Neural-network predictions for real and hypothetical materials

ML-r2SCAN predicts that Pt8GeSi2 in C2/m, monoclinic has a daylight through a 10 nm film of 22.5 %. ML-r2SCAN predicts that Hf4CZn3 in P4/mmm, tetragonal has a reflectance (450 nm) of 50.4 %. ML-r²SCAN with HSE06 band edges predicts that a Sb_In center in InSbS in Pnma, orthorhombic (Δμ at the growth limit of lowest defect ΔHf) (remark: further charges may be stable) has a formation energy with Fermi level at valence band top (charge +2) of 0.09 eV. ML-r²SCAN+rVV10 predicts that cubic LaAlO3(110)/NaTlO2(10-14) has an interface dipole of 1.37 eV. ML-r²SCAN+rVV10 gives WZrSeS3 in P3m1, trigonal a Debye temperature of the mean phonon frequency of 449 K. ML-HSE06 predicts that Zn6Co4O15 in C2/m, monoclinic has a predicted least direct gap of 1.59 eV. ML-r²SCAN+rVV10 gives LiYCl4 in P2/c, monoclinic a Debye temperature of the mean phonon frequency of 334 K. ML-r²SCAN with HSE06 band edges predicts that a Mg_Sr center in SrMgGe in Pnma, orthorhombic (Δμ at the growth limit of lowest defect ΔHf) (remark: further charges may be stable) has a formation energy with Fermi level at valence band top (charge 0) of 0.51 eV.